# ML estimates for materials that may not exist

Crystal & Space group & Theory & Result \\
\hline
tetragonal rubidium tantalum nitride RbTaN$_{2}$ & I$\bar{4}$2d & ML-r²SCAN & electronic permittivity by r2SCAN 5.20 \\
triclinic C$_{16}$H$_{6}$AlCuF$_{10}$N$_{2}$ & P1 & ML-HSE06 & predicted band gap 2.66 eV \\
triclinic barium thulium tin oxide BaTmSn$_{4}$O$_{7}$ & P1 & ML-r2SCAN+U & hole mass 1.33 m_e \\
gallium in cobalt at 650 K & - & ML-r²SCAN & free energy of segregation to grain boundaries -0.20 eV \\